Within ML-r²SCAN, Si and Nb on each other's sites in ZrNbSi2 [Pmmn] (charge: 0) is found to have an energy required to interchange two atoms on nearby lattice sites of 3.86 eV.
Within ML-HSE, substitutional In on the Cd site in Cu$_2$CdGeSe$_3$S [Cm] (remark: further charges may be stable) is found to have a transition level ε(1+/0) measured from the VBM of 1.02 eV.
LiFeSb$_2$S$_7$ [P-6] was studied in ML-r2SCAN+U, where its predicted band gap equals 0.79 eV.
ZnAl [P4/mmm] was studied in ML-r²SCAN, where its predicted band gap equals 0.00 eV.
a-La$_{0.43}$Si$_{0.26}$Zr$_{0.24}$Nb$_{0.07}$O$_{1.82}$ was studied in ML-r2SCAN+rVV10 (remark: a learned potential made the glass), where its energy of formation from the elements equals -3.51 eV atom⁻¹.
A dilute In dopant in alpha-chromium was studied in ML-r²SCAN, where its enthalpy of solution from the pure element equals 1.23 eV.
a-Ge$_{0.05}$As$_{0.51}$P$_{0.15}$Te$_{0.29}$ was studied in ML-r2SCAN with HSE06's shift (remark: a learned potential made the glass; this method failed a lab check), where its predicted band gap energy by the Tauc method equals 0.64 eV.
crystalline MoTiC$_2$ on top of a-ZrO$_2$, interfacial oxygen 7 nm⁻² was studied in ML-r²SCAN (remark: a learned potential made the glass), where its ideal work of separation with unrelaxed surfaces equals 3.18 J/m².
Nb$_4$GeC$_2$Sb [P-6m2] was studied in ML-r²SCAN, where its ΔH$_f$ equals -0.53 eV atom⁻¹.
LiCuSbO$_4$ [Pnma] (at 300 K) was studied in ML-r2SCAN+U, where its lattice thermal conductivity without isotope scattering equals 4.3 W/m·K.
magnesium aluminum oxide (Mg$_3$Al$_{14}$O$_{24}$) [P-3m1] was studied in ML-r²SCAN, where its ΔH$_f$ equals -3.25 eV atom⁻¹.
Within an ML model of a learned potential, a-Si$_{0.78}$As$_{0.12}$Sb$_{0.1}$ is found to have a volumetric mass density of 3.94 g/cm^3.
a-Hf$_{0.61}$Zr$_{0.32}$Al$_{0.07}$O$_{1.965}$ was studied in ML-r2SCAN+rVV10 (remark: a learned potential made the glass), where its energy of formation from the elements equals -3.68 eV atom⁻¹.
Within ML-r²SCAN, a dilute Cu dopant in Nb (niobium) is found to have an enthalpy of solution from the pure element of 0.46 eV.
the a-Si$_2$Tb$_2$O$_7$/single-layer MoTe$_2$ interface was studied in ML-r2SCAN with hybrid band edges (remark: a learned potential made the glass; this method failed a lab check; 4f levels left out), where its conduction band offset (Si$_2$Tb$_2$O$_7$ relative to MoTe$_2$) equals 2.35 eV.
Substitutional Nb on the Hf site in HfS$_2$ (hafnium disulfide) [P6$_3$/mmc] was studied in ML-r2SCAN+rVV10 with HSE06 band edges (remark: further charges may be stable), where its transition level ε(0/1-) measured from the VBM equals 1.58 eV.
Ti$_2$InN(0001)/Cu(100), coincidence cell 4 was studied in ML-r2SCAN+rVV10 (remark: this method failed a lab check), where its interfacial work of separation equals 4.26 J/m².
Within ML-r²SCAN, intermetallic YTiNi [P4/nmm] is found to have a predicted band gap of 0.00 eV.
Within ML-r²SCAN, Fe$_{0.45}$Ni$_{0.35}$Hf$_{0.2}$ metallic glass (remark: a learned potential made the glass) is found to have a volumetric mass density of 10.23 g/cm^3.
F on O's site in Ba3Zr2O7 [I4/mmm] was studied in ML-r2SCAN with HSE06 band edges (remark: further charges may be stable), where its transition level ε(1+/0) measured from the VBM equals 4.69 eV.
a Pt$_3$In contact to BAs(110) was studied in ML-r²SCAN, where its interfacial energy equals 0.81 J/m².
bilayer CdInRhSe4 was studied in ML-r2SCAN+rVV10 (remark: this method failed a lab check), where its work of adhesion equals 0.362 J/m².
A neutral O vacancy in barium magnesium oxide (Ba$_5$MgO$_6$) [C2/m] (O-rich) was studied in ML-r²SCAN, where its E$_{form}$ equals 5.65 eV.
the yttrium molybdenum lead nitride Y5Mo8PbN12 [Cmmm] was studied in ML-r²SCAN, where its predicted band gap equals 0.00 eV.